{"compound": "rhombohedral SnSb2Te4(0001) with a cubic chromium(100) overlayer", "method": "ML-r²SCAN+rVV10 with HSE06 band edges", "remark": "this method failed a lab check", "electron barrier height [eV]": -0.07}
{"compound": "Ta", "space_group": "#225", "system": "dilute Y dopant", "method": "ML-r2SCAN", "E_sol relative to the pure solute element [eV]": 2.14}
{"compound": "hexagonal boron nitride (0001) on a trigonal CaMg2As2(10-11) substrate, fit 2", "method": "ML-r²SCAN+rVV10", "remark": "this method failed a lab check", "separation work [J m-2]": 0.34}
{"compound": "In2O5Sr2", "space_group": "#62", "method": "ML-r2SCAN", "conduction-band effective mass [m_0]": 0.34}
{"compound": "Fe2InS3", "space_group": "#64", "method": "ML-HSE06", "optical permittivity ε_opt": 7.69}
{"compound": "(010)-oriented CdMnTe3Zn surface", "space_group": "#44", "method": "ML-r²SCAN+rVV10", "ionization potential (IP) [eV]": 5.54}
{"compound": "Ag3CuPd2", "space_group": "#2", "method": "ML-r2SCAN", "free-carrier plasma frequency [eV]": 6.19}
{"compound": "PdPt2Sr", "space_group": "#166", "method": "ML-r2SCAN", "predicted VBM–CBM gap [eV]": 0.00}
{"compound": "non-crystalline gallium-silicon-antimony-tellurium (6 at.% Ga, 30 at.% Si, 18 at.% Sb and 46 at.% Te)", "method": "ML-r²SCAN+D3", "remark": "a learned potential made the glass", "form. energy [eV per atom]": 0.02}
{"compound": "(021)-oriented CaLiO4P surface", "space_group": "#63", "system": "from the bulk band edges", "method": "ML-HSE06", "ionization potential (IP) [eV]": 6.31}
{"compound": "HfGe2O6", "space_group": "C2/c", "system": "F on O's site, in the growth that favours it most", "method": "ML-r²SCAN with HSE06 band edges", "remark": "further charges may be stable", "defect formation energy at mid-gap [eV]": 0.23}
{"compound": "largely disordered NiTa electrode on amorphous hafnium oxide", "method": "ML-r2SCAN", "remark": "a learned potential made the glass; this method failed a lab check", "effective gate work function φm,eff [eV]": 3.90}
{"compound": "F6SiSr", "space_group": "#225", "method": "ML-HSE06", "predicted VBM–CBM gap [eV]": 9.66}
{"compound": "Mn2O6Pt", "space_group": "#150", "method": "ML-HSE06", "optical permittivity ε_opt": 10.4}
{"compound": "BaLa3Zn4", "space_group": "#229", "method": "ML-r2SCAN", "shear modulus of elasticity [GPa]": 22.9}
{"compound": "Co(0001) on MgF2(110) (rutile structure)", "method": "ML-r²SCAN+rVV10 with HSE06 band edges", "electron barrier height [eV]": 3.05}
{"compound": "MgMnScS4", "space_group": "C2/c", "system": "S on Mg's site", "method": "ML-r²SCAN with HSE06 band edges", "remark": "further charges may be stable", "(0/+) thermodynamic transition level above the valence band edge [eV]": 0.63}
{"compound": "non-crystalline P-Li-B-O (cation ratio P:Li:B = 63:29:8)", "method": "ML-r²SCAN+rVV10", "remark": "a learned potential made the glass", "mass density (ρ) [g/cm^3]": 2.50}
{"compound": "interface of germanium with ZnS1−xTex (x = 0.625), coherently strained to (001)-oriented Si0.03Ge0.97", "method": "ML-HSE06 + SOC", "remark": "this method failed a lab check", "Ec(ZnS0.375Te0.625) - Ec(Ge) [eV]": 0.36}
{"compound": "BiMn7O9", "space_group": "#123", "system": "neutral Mn-site vacancy, Mn-rich limit", "method": "ML-r2SCAN", "formation energy [eV]": 1.62}
{"compound": "a-SiO2/a-HfO2 (oxide layer: 75% Pm + 25% Sc)", "method": "ML-r2SCAN", "remark": "a learned potential made the glass; this method failed a lab check; the HfO2 is largely crystalline", "ΔVth [V]": -0.469}
{"compound": "(112)-oriented Ca3Pd4Y surface", "space_group": "#139", "method": "ML-r2SCAN", "E_surf [J m-2]": 0.92}
{"compound": "I4/mmm In(110) on R-3m RbNdO2(0001)", "method": "ML-r²SCAN+rVV10", "remark": "this method failed a lab check", "separation work [J m-2]": 0.32}
{"compound": "(10-10)-oriented AlMg3Mo4N8 surface", "space_group": "#194", "method": "ML-r2SCAN", "WF [eV]": 3.93}
{"compound": "CdAt2", "space_group": "R-3m", "system": "Cd migration by the interstitial mechanism, path: the easiest", "method": "ML-r²SCAN on a learned potential's paths", "migration energy [eV]": 0.52}
{"compound": "Al5CaNiPd", "space_group": "#44", "method": "ML-r2SCAN", "free-carrier plasma frequency [eV]": 5.16}
{"compound": "AlBa2BiS5", "space_group": "#36", "method": "ML-r²SCAN+rVV10", "remark": "without LO-TO splitting", "highest Γ-point phonon frequency [cm^-1]": 490}
{"compound": "La3Y9Pd3PtS24", "space_group": "P1", "method": "ML-r2SCAN", "conduction-band effective mass [m_0]": 3.1}
{"compound": "non-crystalline silicon-arsenic-selenium (20 at.% Si, 35 at.% As and 45 at.% Se)", "method": "ML-r²SCAN+rVV10", "remark": "a learned potential made the glass", "Young's modulus (Y) [GPa]": 16.0}
{"compound": "(11-20)-oriented AgAsCa3O6 surface", "space_group": "#167", "method": "ML-r2SCAN", "ionization potential (IP) [eV]": 3.71}
{"compound": "pentatantalum trisilicide/Ga2AsSb(001) contact", "method": "ML-r2SCAN", "interfacial energy γ [J m-2]": 1.30}
{"compound": "amorphous Nb57Si34Ti9 oxide", "method": "ML-r²SCAN+rVV10", "remark": "a learned potential made the glass", "Young's modulus (Y) [GPa]": 63}